Approximate values: calculated results with some random noise added.

Our approximate hybrid DFT (HSE06) estimate of the E_b (positive if bound) for neutral pair from neutral constituents for a complex of silicon at the gallium position and a vacant gallium site in GaAs (gallium monoarsenide) (remark: v_Ga can rearrange into a lower defect) is 1.64 eV.
Approximate hybrid DFT (HSE06) E_b (positive if bound) for neutral pair from neutral constituents for a complex of carbon at the oxygen position and gallium at the silicon position in low quartz (silicon(IV) oxide) (remark: C_O–Ga_Si can rearrange into a lower defect): about 3.08 eV.
The predicted E_b (positive if bound) for neutral pair from neutral constituents for an oxygen–zinc divacancy in ZnO (zinc monoxide), using approximate hybrid DFT (HSE06), is 4.1 eV.
Question: For a complex of carbon at the oxygen position and molybdenum at the indium position in cubic diindium trioxide (remark: a level of C_O–Mo_In may be missing), what is the E_b (positive if bound) for neutral pair from neutral constituents in approximate hybrid DFT (HSE06)? Answer: 1.72 eV.
At the approximate hybrid DFT (HSE06) level, the E_b (positive if bound) for neutral pair from neutral constituents for a complex of fluorine at the oxygen position and indium at the gallium position in monoclinic gallium sesquioxide is -0.1 eV.
Next is a complex of strontium at the lanthanum position and strontium at the lanthanum position in rhombohedral lanthanum aluminium oxide (No. 167), where approximate hybrid DFT (HSE06) puts the E_b (positive if bound) for neutral pair from neutral constituents at 0.71 eV.
The E_b (positive if bound) for neutral pair from neutral constituents for Zr on Si's site next to interstitial F in α-quartz SiO2 (P3221) (remark: Zr_Si–F_i can rearrange into a lower defect; F_i can rearrange into a lower defect), according to approximate hybrid DFT (HSE06), is about 1.25 eV.
Approximate hybrid DFT (HSE06) | a complex of gallium at the silicon position and phosphorus at the silicon position in low quartz (silicon(IV) oxide) | E_b (positive if bound) for neutral pair from neutral constituents | about 6.1 eV
In this work, the E_b (positive if bound) for neutral pair from neutral constituents for a complex of aluminum at the zirconium position and chlorine at the oxygen position in monoclinic zirconium(IV) oxide at the approximate hybrid DFT (HSE06) level is 5.65 eV.
Using approximate hybrid DFT (HSE06), we find that the E_b (positive if bound) for neutral pair from neutral constituents for a complex of silicon at the boron position and a vacant boron site in h-boron nitride (remark: v_B can rearrange into a lower defect) is 4.26 eV.
Based on approximate hybrid DFT (HSE06), the E_b (positive if bound) for neutral pair from neutral constituents for a complex of germanium at the aluminum position and oxygen at the nitrogen position in AlN (aluminium nitride) is estimated at 3.27 eV.
For a complex of boron at the germanium position and phosphorus at the germanium position in zincblende Si0.5Ge0.5 (No. 216, long-range-ordered alloy), the E_b (positive if bound) for neutral pair from neutral constituents at the approximate hybrid DFT (HSE06) level of theory is 1.41 eV.
At the approximate hybrid DFT (HSE06) level, the E_b (positive if bound) for neutral pair from neutral constituents for a complex of carbon at the oxygen position and silicon at the hafnium position in o-hafnium(IV) oxide (No. 29) is 2.57 eV.
At the approximate hybrid DFT (HSE06) level, the E_b (positive if bound) for neutral pair from neutral constituents for a complex of antisite nitrogen on the oxygen sublattice and the hydrogen interstitial in sinoite (disilicon dinitride oxide) is about 5.3 eV.
The entry for Ge on Ga's site next to interstitial O in β-Ga2O3 (C2/m) records the approximate hybrid DFT (HSE06) E_b (positive if bound) for neutral pair from neutral constituents as 1.3 eV.
For a complex of calcium at the gallium position and a gallium interstitial in GaN (gallium mononitride), the E_b (positive if bound) for neutral pair from neutral constituents expected from approximate hybrid DFT (HSE06) is about 3.60 eV.
For a complex of germanium at the aluminum position and zirconium at the aluminum position in AlN (aluminium nitride), we find the approximate hybrid DFT (HSE06) E_b (positive if bound) for neutral pair from neutral constituents to be 1.4 eV.
Method: approximate hybrid DFT (HSE06); property: E_b (positive if bound) for neutral pair from neutral constituents; structure: a complex of nitrogen at the oxygen position and silicon at the lanthanum position in hexagonal lanthanum sesquioxide (No. 164); value: about 3.2 eV.
